Predictions of a model fitted to DFT for materials that may not exist (not first-principles results):

[ML-r²SCAN] tetragonal CrNi6Ga (space group No. 123): max. plasma freq. = 3.30 eV